Approximate values: calculated results with some random noise added.

Here the hole barrier from the first layer into the second for an In0.625Ga0.375As0.5P0.5/AlAsP (P fraction 0.875) heterostructure on a (001) GaAs substrate is given by approximate HSE06+SOC as about 0.72 eV.
The hole barrier from the first layer into the second that approximate HSE06+SOC assigns to an In0.375Ga0.625As0.125P0.875/Al0.8125Ga0.1875As0.5625P0.4375 heterostructure on a (001) GaAs substrate is about 0.36 eV.
At the approximate HSE06+SOC level, the hole barrier from the first layer into the second for a GaAs/In0.375Ga0.625As0.3125P0.6875 heterostructure on a (001) GaAs substrate is 0.28 eV.
When a GeSn (Sn fraction 0.0625)/Si0.5Ge0.4375Sn0.0625 heterostructure on a (001) Si0.25Ge0.75 substrate is treated with approximate HSE06+SOC, the hole barrier from the first layer into the second is 0.6 eV.
The hole barrier from the first layer into the second that approximate HSE06+SOC assigns to an InAlAs (In fraction 0.75)/InAsP (P fraction 0.5) heterostructure on a (001) In0.75Ga0.25As substrate is 0.1 eV.
The predicted hole barrier from the first layer into the second for a GaAs/ZnS0.125Se0.5Te0.375 heterostructure on a (110) GaAs substrate, using approximate HSE06+SOC, is 0.50 eV.
Going by approximate dielectric-dependent hybrid+SOC, the hole barrier from the first layer into the second for a CaZrO3/Sr0.5Pb0.5Sn0.5Ti0.5O3 heterostructure on a (001) CaZrO3 substrate should be -1.2 eV.
Method: approximate HSE06+SOC; property: hole barrier from the first layer into the second; structure: In0.1875Al0.5625Ga0.25As0.9375Sb0.0625/Ge on Ge(110); value: about -0.6 eV.
For In0.8125Al0.1875As0.5P0.5/In0.5Ga0.5As on InP(001), approximate HSE06+SOC gives the hole barrier from the first layer into the second as about -0.35 eV.
If approximate dielectric-dependent hybrid+SOC is used for SrGeO3/BiAlO3 on BiAlO3(001), the resulting hole barrier from the first layer into the second is about -1.21 eV.
If you need the hole barrier from the first layer into the second for Hg0.5Zn0.5S/GaAs on GaAs(110), approximate HSE06+SOC gives about -1.07 eV.
The hole barrier from the first layer into the second that approximate HSE06+SOC assigns to a ZnTe/CdSSe (Se fraction 0.8125) heterostructure on a (001) GaSb substrate is about 0.71 eV.
Approximate HSE06+SOC | a GaP/GaAsP (P fraction 0.4375) heterostructure on a (001) AlP substrate | hole barrier from the first layer into the second | -0.26 eV
For a system consisting of an In0.875Ga0.125As0.125P0.875/In0.8125Ga0.1875As0.75P0.25 heterostructure on a (001) InP substrate, the approximate HSE06+SOC hole barrier from the first layer into the second is -0.24 eV.
Note that the approximate HSE06+SOC hole barrier from the first layer into the second for an In0.1875Al0.625Ga0.1875N/InAlN (In fraction 0.1875) heterostructure on a (0001) GaN substrate (remark: this method failed a lab check: barrier for holes) is -0.27 eV.
Checked the approximate dielectric-dependent hybrid+SOC hole barrier from the first layer into the second for a Sr0.5Ca0.5Hf0.75Sn0.25O3/Ba0.5Pb0.5HfO3 heterostructure on a (001) PbHfO3 substrate and got -0.99 eV.
Question: For an InAlAs (In fraction 0.25)/AlAs heterostructure on a (110) Al0.75Ga0.25As substrate, what is the hole barrier from the first layer into the second in approximate HSE06+SOC? Answer: 0.3 eV.
